Machine-learning estimates, not calculations

Q: What does surrogate DFT-HSE06 give for a Mn–Y defect pair (Mnᵢ–Y_Al) in theta-alumina?
A: The pair binding energy (positive if bound) for Fermi level at the valence band maximum is -0.1 eV.

Task: estimate the surrogate DFT-HSE06 result for a Ti–N defect pair (Ti_Zr–N_O) in HZO (HfZrO₄) (Pc) (ordered alloy) (remark: shallow levels aren't counted).
Answer: (5+/3+) CTL above the VBM 1.21 eV

Task: estimate the surrogate DFT-HSE06 result for P on Si's site next to Ti on C's site in 4H-SiC (P63mc) (remark: shallow levels aren't counted).
Answer: (+/0) CTL above the VBM 2.46 eV

Task: estimate the estimated DFT-HSE06 result for a F–Y defect pair (Fᵢ–Y_In) in IGZO (InGaZnO₄) (P2/m) (ordered alloy).
Answer: pair binding energy (positive if bound) for Y_In[0] + Fᵢ[0] → (Y_In–Fᵢ)[0] 0.52 eV

Task: estimate the estimated DFT-HSE06 result for a N–Cu defect pair (Nᵢ–Cu_Mo) in 2H-molybdenum disulfide (P6₃/mmc).
Answer: pair binding energy (positive if bound) for Cu_Mo[−] + Nᵢ[0] → (Cu_Mo–Nᵢ)[−] 1.47 eV

Task: estimate the estimated DFT-r2SCAN result for Sc-vacancy-assisted migration of Sc-site Ca in scandium oxide (Sc₂O₃) (Ia3̄) (bixbyite, q = -4).
Answer: migration barrier 2.49 eV

Q: What does ML-estimated DFT-HSE06 give for interstitial Fe next to interstitial H in monoclinic HfO2 (P21/c)?
A: The pair binding energy (positive if bound) for Feᵢ[0] + Hᵢ[−] → (Feᵢ–Hᵢ)[−] is 0.32 eV.

Task: estimate the ML-predicted DFT-HSE06 result for a Be–Al defect pair (Beᵢ–Al_Zn) in wurtzite zinc oxide.
Answer: pair binding energy (positive if bound) for neutral pair from neutral constituents -0.94 eV